Surrogate-model predictions

{"formula": "Sn (110) [I4₁/amd]/DyH₂ (110) [Fm-3m]", "xc": "ML-predicted r2SCAN+rVV10", "work of separation [J/m²]": 1.29}
{"formula": "Fm-3m CaF2(111) on Pnma SrCaSi(100)", "xc": "ML-predicted r2SCAN+rVV10", "work of separation [J/m²]": 0.48}
{"formula": "Cmcm CaSO4(100) on F-43m HfPdSn(110)", "xc": "ML-predicted r2SCAN+rVV10", "work of separation [J/m²]": 1.2}
{"formula": "LaRh₂ (111) [Fd-3m]/Co (10-10) [P6₃/mmc]", "xc": "ML-predicted r2SCAN+rVV10", "work of separation [J/m²]": 2.81}
{"formula": "Be (0001) [P6₃/mmc]/NbB₂ (10-11) [P6/mmm]", "xc": "ML-predicted r2SCAN+rVV10", "work of separation [J/m²]": 2.79}
{"formula": "BaI₂ (100) [Pnma]/Mg₃P₂O₈ (011) [P2₁/c]", "xc": "ML-predicted r2SCAN+rVV10", "work of separation [J/m²]": 0.6}
{"formula": "SrSn₂As₂ (0001) [R-3m]/GeSe (001) [Pnma]", "xc": "ML-predicted r2SCAN+rVV10", "remark": "this method failed a lab check: work of separation", "work of separation [J/m²]": 0.38}
{"formula": "NaH (100) [Fm-3m]/AlN (10-10) [P6₃mc]", "xc": "ML-predicted r2SCAN+rVV10", "work of separation [J/m²]": 0.97}